Machine-learning estimates, not calculations

When Mn on Al's site next to P on N's site in wurtzite AlN is calculated with ML-predicted HSE06 (remark: shallow levels aren't counted), the transition level above valence band (+1/0) is 1.55 eV.
When a manganese interstitial beside nitrogen in place of one oxygen atom in HfO2 in Pca21 is calculated with estimated HSE06 (remark: shallow levels aren't counted), the +4/+3 level, VBM-referenced is 1.51 eV.
When the Cu_Ge-Se_O pair in rutile GeO2 is calculated with ML-predicted HSE06 (remark: shallow levels aren't counted), the +4/+3 level relative to the VBM is 0.47 eV.
When Zn on C's site next to interstitial F in 4H-SiC in P63mc is calculated with surrogate HSE06 (remark: shallow levels aren't counted), the (-1/-2) level measured from the valence band maximum is 2.2 eV.
We ran ML-estimated HSE06 on sulfur in place of one oxygen atom next to a Si_Zr substitution in monoclinic ZrO2 in P21/c (remark: shallow levels aren't counted) and found that its position of the +4/+2 level above the VBM is 1.81 eV.
When interstitial N paired with a single F interstitial at nearest-neighbour distance in wurtzite GaN in P63mc is calculated with estimated HSE06 (remark: shallow levels aren't counted), the (+2/+1) level measured from the valence band maximum is 0.94 eV.